Surrogate-model predictions

Crystal, Method, Ideal work of separation (W_sep) [J/m^2]
P63/mcm Ti5Si3(10-10) on Pnnm CuSe2(010), ML-r²SCAN+rVV10, 3.39